Surrogate-model predictions

Formula	Space group	System	Theory	Remark	Result
polar orthorhombic HfO<sub>2</sub>	#29	Lu<sub>Hf</sub>–Sc<sub>Hf</sub> center	ML-estimated HSE06	-	binding energy (positive if they attract) (between neutral defects) 0.83 eV
monoclinic ZrO<sub>2</sub>	#14	Hf<sub>Zr</sub>–Cu<sub>i</sub> center	ML-predicted HSE06	-	binding energy (positive if they attract) (Hf_Zr(0) + Cu_i(-1) → Hf_Zr–Cu_i(-1)) 0.11 eV
4H-SiC	#186	F<sub>C</sub>–O<sub>Si</sub> center	ML-predicted HSE06	shallow levels aren't counted	transition level above valence band (0/-1) 2.38 eV
α-Al2O3	R-3c	Be on Al's site next to Re on Al's site	ML-HSE06	-	binding energy (positive if they attract) (between neutral defects) 4.24 eV